Estimates from a network trained on simulations for known or invented materials (not calculations):

ML-DFT (r2SCAN) run on orthorhombic HfNi₆Sn (space group Amm2, No. 38) finished: E_coh (SOC) = 4.82 eV/atom